AgBiSe2 in R-3m, F on Se's site by ML-r2SCAN with HSE06 band edges (remark: further charges may be stable) => E(1+/0) - E_VBM 0.71 eV
Co₄Ir in Imma, Ir–Co exchange defect, charge: 0 by ML-r²SCAN => energy cost of swapping two nearby atoms -0.01 eV